| Formula | Space group | Theory | ρ$_{0λ}$ product [×10⁻¹⁶ Ω m²] |
|---|---|---|---|
| CrPd$_3$Pt$_3$Au$_2$ intermetallic | Fmmm, No. 69 | ML-r2SCAN meta-GGA | 10.8 |
| strontium gallium nitride (Sr$_2$GaN) | I-42d, No. 122 | ML-r2SCAN+rVV10 | 47.9 |
| Rh2RuSb | I4/mmm | ML-r2SCAN meta-GGA | 11.0 |
| Ba6S5 | C2/m | ML-r2SCAN+rVV10 | 47.0 |
| Sr$_2$LaMg$_2$Pt$_3$ intermetallic | P6$_3$/mcm, No. 193 | ML-r2SCAN meta-GGA | 25.6 |
| NaSrCa$_6$Pd intermetallic | Immm, No. 71 | ML-r2SCAN meta-GGA | 24.9 |
| La$_2$ScPd$_3$Al$_4$ intermetallic | P-4m2, No. 115 | ML-r2SCAN meta-GGA | 15.7 |
| Pd$_2$Sn$_3$ intermetallic | Imm2, No. 44 | ML-r2SCAN meta-GGA | 15.8 |
| V$_6$AlSe$_3$S$_2$ | C2/m, No. 12 | ML-r2SCAN+rVV10 | 88 |
| Sc2CoGeSi | C2/m | ML-r2SCAN meta-GGA | 32.1 |
| La$_4$Ti intermetallic | I4/mmm, No. 139 | ML-r2SCAN meta-GGA | 19.8 |
| calcium rhodium ruthenium germanide (Ca$_2$RhRuGe$_2$) | P-3m1, No. 164 | ML-r2SCAN meta-GGA | 20.8 |
| SiTaSe | P4/nmm, No. 129 | ML-r2SCAN+rVV10 | 19.1 |
| In2Mg4NiPd | Amm2 | ML-r2SCAN meta-GGA | 15.2 |
| lanthanum zinc silicide (LaZn$_{16}$Si$_{12}$) | I-43m, No. 217 | ML-r2SCAN meta-GGA | 37.6 |
| Te$_6$Ga | R-3, No. 148 | ML-r2SCAN meta-GGA | 16.8 |
| Sc$_8$GeSe$_3$S$_3$ | R-3m, No. 166 | ML-r2SCAN meta-GGA | 27.7 |
| YCSi$_3$ | I4mm, No. 107 | ML-r2SCAN meta-GGA | 16.3 |
| Zr$_2$VAl$_2$ intermetallic | Immm, No. 71 | ML-r2SCAN meta-GGA | 29.5 |
| Au$_2$ZrAl intermetallic | Fm-3m, No. 225 | ML-r2SCAN meta-GGA | 12.6 |
| Mg$_4$Ti$_3$Ge$_{12}$Pd$_9$ | Pmma, No. 51 | ML-r2SCAN meta-GGA | 26.0 |
| Zr$_3$TaIr$_4$ intermetallic | Pmmm, No. 47 | ML-r2SCAN meta-GGA | 9.8 |
| Au$_2$IrSn$_6$ intermetallic | Cmmm, No. 65 | ML-r2SCAN meta-GGA | 18.1 |
| Y$_4$Al$_3$Fe$_2$ intermetallic | P2/m, No. 10 | ML-r2SCAN meta-GGA | 27.7 |